Estimated by a model fitted to DFT

Formula, Symmetry, Case, Functional, Result
baddeleyite-type hafnium(IV) oxide, -, defect pair of a vanadium interstitial defect and beryllium at the hafnium position, surrogate hybrid DFT (HSE06), binding energy (positive if they attract) (Fermi level at the host's own trapped hole's level) 1.19 eV
4H-carborundum, -, Ni(i)–C(i) center, ML-estimated hybrid DFT (HSE06), binding energy (positive if they attract) (C_i(-1) + Ni_i(0) → C_i–Ni_i(-1)) 1.59 eV
quartz (silicon(IV) oxide), "P3221, trigonal", Zn(Si)–As(Si) center, estimated hybrid DFT (HSE06), binding energy (positive if they attract) (As_Si(-1) + Zn_Si(-2) → As_Si–Zn_Si(-3)) -1.37 eV
wurtzite gallium mononitride, -, Sb(Ga)–Ge(Ga) center, ML-hybrid DFT (HSE06), binding energy (positive if they attract) (Ge_Ga(+1) + Sb_Ga(+2) + e⁻ → Ge_Ga–Sb_Ga(+2)) -0.62 eV
monoclinic gallium sesquioxide, -, Sn(Ga)–Si(O) center, estimated hybrid DFT (HSE06), binding energy (positive if they attract) (Si_O(+2) + Sn_Ga(+1) → Si_O–Sn_Ga(+3)) -0.59 eV
sapphire (aluminum(III) oxide), -, Cu(i)–Mo(Al) center, estimated hybrid DFT (HSE06), binding energy (positive if they attract) (Mo_Al(-1) + Cu_i(-1) → Mo_Al–Cu_i(-2)) 1.54 eV
wurtzite aluminium nitride, -, N(i)–Mn(Al) center, estimated hybrid DFT (HSE06), binding energy (positive if they attract) (Mn_Al(0) + N_i(+1) → Mn_Al–N_i(+1)) 1.1 eV
diamond-cubic Ge, Fd-3m, Bi on Ge's site next to Te on Ge's site, estimated hybrid DFT (HSE06), binding energy (positive if they attract) (Bi_Ge(+1) + Te_Ge(+2) → Bi_Ge–Te_Ge(+3)) -0.69 eV